These calculated values have been blurred a little, so none is exact

With approximate hybrid DFT (HSE06), we obtain for a defect pair of a carbon interstitial defect and a substitutional gold atom in Si (remark: Au_Si–C_i(+1) can rearrange into a lower defect; Au_Si–C_i can rearrange into a lower defect) a (+1/0) charge transition level above the VBM of 0.47 eV.

With approximate hybrid DFT (HSE06), we obtain for Al on Ge's site next to a vacancy of O in α-quartz GeO2 (space group P3121) (remark: a lower state of Al_Ge–v_O(+2) may be missing) a pair binding energy for (Al$_{\mathrm{Ge}}$–V$_{\mathrm{O}}$)$^{+2}$ formed from Al$_{\mathrm{Ge}}^{0}$ + V$_{\mathrm{O}}^{+2}$ (positive if bound) of 0.76 eV.

Calculations on a defect pair of the selenium vacancy and indium incorporated on the zinc sublattice in ZnSe with approximate hybrid DFT (HSE06) yield a (+1/−1) charge transition level above the VBM of 1.86 eV.

With approximate DFT (r2SCAN), we obtain for interstitial carbon diffusion in hcp Ti a migration barrier in the (0 0 1) plane of 1.81 eV.

With approximate hybrid DFT (HSE06), we obtain for a defect pair of interstitial oxygen and gallium incorporated on the aluminum sublattice in corundum (Al$_2$O$_3$) (remark: the host may rearrange around Ga_Al–O_i(+2)) a pair binding energy for (Ga$_{\mathrm{Al}}$–O$_{\mathrm{i}}$)$^{+2}$ formed from Ga$_{\mathrm{Al}}^{+1}$ + O$_{\mathrm{i}}^{+1}$ (positive if bound) of 0.1 eV.

With approximate hybrid DFT (HSE06), we obtain for interstitial carbon diffusion in polar orthorhombic HfO$_2$ (q = -2) a [0 0 1] migration barrier of 1.07 eV.

Calculations on a defect pair of interstitial oxygen and gallium on the zinc site in InGaZnO$_4$ (space group P2/m) (atomically ordered alloy) with approximate hybrid DFT (HSE06) yield a pair binding energy for (Ga$_{\mathrm{Zn}}$–O$_{\mathrm{i}}$)$^{-1}$ formed from Ga$_{\mathrm{Zn}}^{+1}$ + O$_{\mathrm{i}}^{-2}$ (positive if bound) of 1.31 eV.

With approximate hybrid DFT (HSE06), we obtain for a defect pair of magnesium incorporated on the silicon sublattice and magnesium incorporated on the silicon sublattice in 4H-SiC (space group P6$_3$mc) (remark: Mg_Si–Mg_Si can rearrange into a lower defect) a pair binding energy for (Mg$_{\mathrm{Si}}$–Mg$_{\mathrm{Si}}$)$^{0}$ formed from Mg$_{\mathrm{Si}}^{0}$ + Mg$_{\mathrm{Si}}^{0}$ (positive if bound) of 0.4 eV.